{"formula": "PbPa₈Ba₃O₂₄", "sg": "Pbcm, #57", "xc": "ML-r2SCAN meta-GGA", "average electron effective mass [mₑ]": 20.1}
{"formula": "HfZnCl₆", "sg": "P-31c, #163", "xc": "ML-r2SCAN+rVV10", "average electron effective mass [mₑ]": 3.4}
{"formula": "BaGe₂MgNi₂O₈", "sg": "Imm2, #44", "xc": "ML-HSE06 with spin-orbit coupling where it matters, over all directions", "average electron effective mass [mₑ]": 0.40}
{"formula": "In₂VO₈As", "sg": "Amm2, #38", "xc": "ML-r2SCAN meta-GGA", "average electron effective mass [mₑ]": 1.87}